Approximate values: calculated results with some random noise added.

Property: hole barrier; system: MoSi2 on Si(001), with segregated Sr (remark: this method failed its lab check); approximate r2SCAN with HSE06 band edges value: 0.64 eV.
With the approximate r2SCAN with HSE06 band edges functional, the hole barrier for the Nb2Se3/Si(110) interface (remark: this method failed its lab check) works out to 0.50 eV.
Based on approximate r2SCAN with hybrid band edges, the hole barrier for a-Hf0.6Ti0.4O2/4H-SiC (remark: a learned potential made the glass) is estimated at 2.49 eV.
This section concerns the ReSi/Si(110) interface, with Ge segregated at the interface (remark: this method failed its lab check), whose hole barrier in approximate r2SCAN with HSE06 band edges is 0.51 eV.
